{"formula": "Cu2Ge", "sg": "I4/mmm", "xc": "ML-r2SCAN", "B_0 [GPa]": 124}
{"formula": "GdRu2Al2B", "sg": "P4/mmm", "xc": "ML-r2SCAN", "room-temperature resistivity [μΩ·cm]": 27}
{"formula": "junction between β-(In0.125Ga0.875)2O3 and β-(Al0.75Ga0.25)2O3, pseudomorphic on β-Ga2O3(010)", "xc": "an ML model of a dielectric-dependent hybrid with spin–orbit coupling", "remark": "this method failed a lab check", "hole barrier from β-In0.25Ga1.75O3 into β-Al1.5Ga0.5O3 [eV]": 0.1}
{"formula": "ScRe2 on top of Ge(100)", "xc": "ML-r2SCAN with HSE06 band edges", "remark": "this method failed a lab check", "φ_Bn [eV]": 0.4}
{"formula": "YSc2CuGa3Ge2", "sg": "Amm2", "xc": "ML-r2SCAN", "plasma frequency [eV]": 3.6}
{"formula": "Y2Au3", "sg": "Cmcm", "xc": "ML-r2SCAN", "B_0 [GPa]": 93}
{"formula": "La3AgO", "sg": "Cmcm", "xc": "ML-r2SCAN+rVV10", "B_0 [GPa]": 60}
{"formula": "Mo5B2In", "sg": "R-3m", "xc": "ML-r2SCAN", "estimated E_gap [eV]": 0.0}
{"formula": "PdGe15", "sg": "P-6m2", "xc": "ML-r2SCAN", "remark": "without LO-TO splitting", "ω_max(Γ) [cm-1]": 283}
{"formula": "Dy2Pd12P7", "sg": "P-6", "case": "P migration by the vacancy mechanism, path: the easiest", "xc": "ML-r2SCAN on a learned potential's paths", "migration barrier E_m [eV]": 0.9}
{"formula": "Sb", "sg": "Pm-3n", "case": "(211) surface", "xc": "ML-r2SCAN+rVV10", "workfunction [eV]": 4.4}
{"formula": "melt-quenched amorphous Al0.39Si0.31Mg0.18Ta0.12O1.685", "xc": "ML-r2SCAN", "remark": "a learned potential made the glass", "estimated E_gap (incl. tail states) [eV]": 4.1}
{"formula": "Bi in the Rh matrix (T = 800 K)", "xc": "ML-r2SCAN", "grain boundary segregation free energy [eV]": -0.9}
{"formula": "tribromofluoromethane", "sg": "Pnma", "xc": "ML-r2SCAN+rVV10", "remark": "without LO-TO splitting", "ω_max(Γ) [cm-1]": 1110}
{"formula": "CaZr3O4F6", "sg": "Fm-3m", "xc": "ML-HSE06", "ε_∞": 3.3}
{"formula": "junction between β-AlIn0.5Ga0.5O3 and β-AlGaO3, pseudomorphic on β-In0.25Ga1.75O3(010)", "xc": "an ML model of a dielectric-dependent hybrid with spin–orbit coupling", "remark": "this method failed a lab check", "electron barrier from β-AlIn0.5Ga0.5O3 into β-AlGaO3 [eV]": 0.9}
{"formula": "largely disordered Al3Pt electrode on amorphous HfO2", "xc": "ML-r2SCAN", "remark": "a learned potential made the glass; this method failed a lab check", "WF_eff [eV]": 3.5}
{"formula": "cubic SrO(100) covered by A15 Cr3Si(111)", "xc": "ML-r2SCAN+rVV10 with HSE06 band edges", "remark": "this method failed a lab check", "φ_Bn [eV]": 1.1}
{"formula": "YBiAlTe3", "sg": "P-1", "case": "W at the Bi position (WBi)", "xc": "ML-HSE06", "remark": "further charges may be stable", "acceptor ionization energy (0/-) [eV]": 0.7}
{"formula": "strontium orthostannate(001) slab", "sg": "I4/mmm", "case": "from the bulk band edges", "xc": "ML-HSE06", "E_vac − E_VBM [eV]": 5.3}
{"formula": "Ti(0001) on LiGaO2(010) (β-NaFeO2 structure)", "xc": "ML-r2SCAN+rVV10 with HSE06 band edges", "φ_Bn [eV]": 0.7}
{"formula": "melt-quenched amorphous niobium zirconium oxynitride (Zr/(Nb+Zr) = 0.39, N/(N+O) = 0.57)", "xc": "ML-r2SCAN+rVV10", "remark": "a learned potential made the glass", "Young's modulus [GPa]": 142}
{"formula": "Ba2LaAlO5(112) slab", "sg": "I4/mcm", "xc": "ML-r2SCAN", "E_vac − E_VBM [eV]": 3.2}
{"formula": "Sr0.5Pb0.5SnO3/SrZrO3 on BaSnO3(001)", "xc": "an ML model of a dielectric-dependent hybrid with spin–orbit coupling", "remark": "this method failed a lab check", "electron barrier from Sr0.5Pb0.5SnO3 into SrZrO3 [eV]": 1.9}